ML estimates for possibly hypothetical materials

ML-DFT-r2SCAN run on face-centered cubic Au, dilute solid solution of calcium finished: solution enthalpy referenced to the pure solute element = -2.1 eV
ML-DFT-r2SCAN run on Rh (Fm-3m), dilute Co solute finished: solution enthalpy referenced to the pure solute element = 0.2 eV